Rough figures, taken from calculations and perturbed at random

Within approximate HSE06, Ag interstitial migration in hexagonal lanthanum sesquioxide (P-3m1, #164) (1+ charge state) is found to have a (0 0 1) in-plane migration barrier of 0.59 eV.